Cl2 I4 K2 Te1(001) surface [#2] by ML-r2SCAN+rVV10 → estimated gap at face 1.91 eV
Ta2Si4O13 [P321] by ML-r2SCAN shifted to the HSE06 gap → refractive index at 589 nm (along c) 1.71
F3 H3 In1 Y1 [#39] by ML-r2SCAN + spin-orbit coupling → r2SCAN gap with the coupling 3.12 eV
As1 In1 Se1 Zn1 [#160] by ML-r2SCAN+rVV10 and r2SCAN → largest harvesting figure 0.11 GPa